Approximate values: calculated results with some random noise added.

Note that the approximate r2SCAN+rVV10 with HSE06 band edges valence offset (film less substrate) for a monoclinic bismuth dioxide (100)/tetragonal CuBSe2(101) heterostructure is about -0.7 eV.
The value we adopt for the approximate r2SCAN+rVV10 with HSE06 band edges valence offset (film less substrate) of a tetragonal palladium(II) selenide (001)/rhombohedral LaCuO2(01-12) heterostructure is 0.72 eV.
The approximate r2SCAN+rVV10 with HSE06 band edges value of the valence offset (film less substrate) for a tetragonal lutetium phosphate (100)/cubic indium arsenide (110) heterostructure is about -3.4 eV.
Going by approximate r2SCAN+rVV10 with HSE06 band edges, the valence offset (film less substrate) for a rhombohedral barium hexafluorotitanate (10-10)/orthorhombic Sr2Sn(100) heterostructure should be -6.0 eV.
Within the approximate r2SCAN+rVV10 with HSE06 band edges approximation, the valence offset (film less substrate) for R-3m BaSiF6(11-20) on C2/c Y2GeO5(10-1) takes the value about -2.46 eV.
As for F-43m SiC(110) on I4/mmm Ba4As2O(001), the valence offset (film less substrate) with approximate r2SCAN+rVV10 with HSE06 band edges comes out at -0.93 eV.
The approximate r2SCAN+rVV10 with HSE06 band edges result for the valence offset (film less substrate) of a cubic lanthanum hafnate (110)/silicon carbide (110) (F-43m) heterostructure is -0.97 eV.
The approximate r2SCAN+rVV10 with HSE06 band edges valence offset (film less substrate) for a layered lithium niobite (0001)/titanium dioxide (110) (P42/mnm) heterostructure is 3.1 eV.
[approximate r2SCAN+rVV10 with HSE06 band edges] The valence offset (film less substrate) for P4mm BaTiO3(100) on Pbam PbZrO3(001) is about -0.7 eV.
